# Predictions of a model fitted to DFT for real and hypothetical materials (not calculations)

Calculations on tungsten silicon zinc indium oxide glass (W₀.₃₄Si₀.₃₁Zn₀.₂₃In₀.₁₂O₂.₀₅) with ML-r2SCAN+rVV10 (remark: a learned potential made the glass) yield a ρ of 4.88 g/cm³.

With ML-r2SCAN+rVV10, we obtain for P2₁3 zirconium oxysulfide (110) on R-3m CuRhO₂ (10-14) (remark: this method failed a lab check) a work of separation W_sep of 1.78 J m⁻².

Calculations on a (0001)-oriented surface of Rb₂InGaF₆ [R-3] with ML-r2SCAN+D4 yield an ionization energy of 5.06 eV.

Calculations on Rb₂RhF₈ [C2/m] with ML-DFT (r2SCAN) yield an ε_inf of 2.45.